Surrogate-model predictions

At the ML-r2SCAN level, As_O bound to a nearest-neighbour O vacancy, q = -1 in monoclinic HfO2 shows a rate-limiting migration barrier of 3.25 eV.

At the estimated HSE06 level, a nearest-neighbor pair of substitutional titanium on the carbon sublattice and beryllium in place of one carbon atom in 4H-SiC (remark: shallow levels aren't counted) shows a ε(0/-1) − E_V of 1.54 eV.

According to ML-predicted HSE06, a single C atom replacing Al directly beside the Re_Al substitutional defect in alpha-Al2O3 (R-3c) has a binding energy of the -1 complex of 2.11 eV.

At the ML-predicted HSE06 level, a complex of Y at a Si site and substitutional Zr on the Si sublattice in α-quartz SiO2 (remark: shallow levels aren't counted) shows a transition level for 0/-1 relative to the VBM of 2.43 eV.

At the surrogate HSE06 level, substitutional Ga on the Al site next to the Sr-on-Al substitution in wurtzite AlN (remark: shallow levels aren't counted) shows a transition level below conduction band (+1/0) of 4.87 eV.

At the estimated HSE06 level, the 1NN complex of the Mo_Ga substitutional defect with substitutional Si on the O site in β-Ga2O3 shows a binding energy (positive if they attract) (Mo_Ga(+3) + Si_O(+4) → Mo_Ga–Si_O(+7)) of -2.57 eV.